formula & symmetry & theory & electron effective mass [electron masses] \\
\hline
Ca1 Mg1 S2 & No. 36 & ML-r²SCAN+rVV10 & 0.54 \\